## NaCu3S2(100) slab (Fd-3m)
ML-r2SCAN results
ionization energy: 4.28 eV

## ordered MgTe0.5Se0.5(11-28) slab (P6_3/mmc)
ML-r²SCAN+rVV10 results
ionization energy: 5.06 eV

## Mg3Be27Cd3PoS32(001) slab (P-4m2)
ML-r2SCAN results
ionization energy: 4.06 eV

## Sr2MgTeO6(110) slab (C2/m)
ML-r²SCAN+rVV10 results
ionization energy: 4.55 eV

## Na4Sr(CN2)3(100) slab (Im-3m)
ML-r2SCAN results
ionization energy: 3.29 eV

## AlSb (P63mc), (11-20) surface
ML-r2SCAN results
ionization energy: 5.12 eV

## CdCuPt2F12(11-23) slab (R-3)
ML-r2SCAN results
ionization energy: 7.91 eV

## GeO(001) slab (Cmce)
ML-r²SCAN+rVV10 results
ionization energy: 5.37 eV

## Ac2YWO3N3(110) slab (P2_1)
ML-r2SCAN results
ionization energy: 4.06 eV

## MgCd2O3 (Cmc21), (010) surface
ML-r2SCAN results
ionization energy: 5.86 eV

## Ba2YCu2InO7(110) slab (P4/mmm)
ML-r²SCAN+rVV10 results
ionization energy: 4.82 eV

## ordered SnSe0.875S0.125(-122) slab (P-1)
ML-r²SCAN+rVV10 results
ionization energy: 4.85 eV

## Cs3Cu3In2(0001) slab (R-3m)
ML-r2SCAN results
ionization energy: 1.96 eV

## InP(331) slab (F-43m)
ML-r²SCAN+rVV10 results
ionization energy: 5.26 eV

## Ag2CuVTe4(110) slab (P-42m)
ML-r2SCAN results
ionization energy: 4.36 eV

## Be2Hg2Se3S(111) slab (F-43m)
ML-r2SCAN results
ionization energy: 5.81 eV